Estimates, from a fitted model

# ML-estimated lattice constant c [nm]; ML-estimated volume per atom [Å³/atom]; ML-estimated enthalpy of formation from the elements [eV/atom]; ML-estimated melting point [K]
intermetallic DyIn7Pt2 (I4/mmm): 1.538, 22.4, -0.54, 1222
intermetallic Sc0.75Li0.25 (P6_3/mmc): 0.693, 23.9, -0.05, 1194
P4_2nm KBa4B8Ga2Br3O18: 0.699, 14.55, -2.8, 1410
I4/mmm Ca2CoBr2O2: 1.692, 18.41, -2.4, 1375
P-3m1 LiYbAu2P2: 0.720, 17.54, -0.76, 1229
intermetallic CeV6Sn6 (P6/mmm): 0.817, 18.90, -0.29, 1626
P3_221 NaDyH2S2O9: 1.038, 11.96, -2.1, 845
strontium yttrium titanium nitride SrYTi4N7 (P6_3mc): 1.095, 11.89, -1.7, 2115